Surrogate-model predictions

We ran ML-estimated HSE06 on a defect pair of an In dopant on a Hf site and a Br dopant on an O site in monoclinic HfO2 (P21/c) (remark: shallow levels aren't counted) and found that its transition level (+4/+2) above Ev is 0.27 eV. When a defect pair of a substitutional Re dopant and a substitutional As dopant in Si is calculated with ML-predicted HSE06 (remark: shallow levels aren't counted), the donor level (+1/0) above Ev is 0.88 eV. When a defect pair of a Co interstitial and an O dopant on a P site in InP is calculated with ML-estimated HSE06 (remark: shallow levels aren't counted), the double donor level (+2/+1) above Ev is 0.7 eV. When a defect pair of a substitutional Mo dopant and a substitutional C dopant in Ge is calculated with ML-estimated HSE06 (remark: shallow levels aren't counted), the donor level (+1/0) above Ev is 0.23 eV. When Fe on W's site next to Li on W's site in 2H-WSe2 (P63/mmc) is calculated with ML-estimated HSE06 (remark: shallow levels aren't counted), the acceptor level (0/-1) above Ev is 0.37 eV. When a defect pair of a Li interstitial and a Si dopant on an Al site in AlN is calculated with ML-estimated HSE06 (remark: shallow levels aren't counted), the transition level (+2/0) above Ev is 4.53 eV. We ran ML-HSE06 on a defect pair of a W dopant on a Ga site and a W dopant on a Ga site in GaAs (remark: shallow levels aren't counted) and found that its triple donor level (+3/+2) above Ev is 0.11 eV. We ran estimated HSE06 on Ge on Ca's site next to interstitial vanadium (V, which isn't a vacancy) in CaF2 (Fm-3m) (remark: shallow levels aren't counted) and found that its double donor level (+2/+1) above Ev is 4.83 eV. When a defect pair of a Se dopant on an O site and a La dopant on a Be site in bromellite (BeO) is calculated with ML-estimated HSE06 (remark: shallow levels aren't counted), the double donor level (+2/+1) above Ev is 1.35 eV. We ran ML-predicted HSE06 on a defect pair of a Na interstitial and a Sc dopant on a Si site in 4H-SiC (P63mc) (remark: shallow levels aren't counted) and found that its donor level (+1/0) above Ev is 0.13 eV. We ran estimated HSE06 on Na on Ti's site next to Ta on Ti's site in anatase TiO2 (I41/amd) (remark: shallow levels aren't counted) and found that its transition level (0/-2) above Ev is 1.37 eV. We ran ML-estimated HSE06 on a defect pair of a Si dopant on an Al site and a Mo dopant on an Al site in theta-Al2O3 (C2/m) (remark: shallow levels aren't counted) and found that its double donor level (+2/+1) above Ev is 3.24 eV.